Neural-network predictions for materials that may not exist:

ML-r2SCAN run on YFeNb in P4_2/mmc, No. 131 finished: Poisson's ratio (μ) = 0.330
ML-r²SCAN+U run on LiTl2Fe2F9 in Pmc2_1, No. 26 finished: Poisson's ratio (μ) = 0.280
ML-r2SCAN run on Hf4Ta2CoCu7Sb8 in Pm, No. 6 finished: Poisson's ratio (μ) = 0.306
ML-r2SCAN run on AsGa2O2 in I4/mmm finished: Poisson's ratio (μ) = 0.332
ML-r2SCAN run on ZrMoZn4 in F-43m, No. 216 finished: Poisson's ratio (μ) = 0.256
ML-r2SCAN run on Y2ZrBiN in P4/mmm finished: Poisson's ratio (μ) = 0.314
ML-r2SCAN run on Ba4Zr2In3Ge3 in P4/mmm, No. 123 finished: Poisson's ratio (μ) = 0.266
ML-r2SCAN run on Ni5Zn2Sn in I4/mmm, No. 139 finished: Poisson's ratio (μ) = 0.324